Hg2 In1 Se4 Zn1 (Cm), Hᵢ defect; an ML model of the study of a defect (r2SCAN+rVV10, against HSE06's band edges) (remark: further charges may be stable); E_form (mid-gap Fermi level, growth conditions favoring the defect) 1.0 eV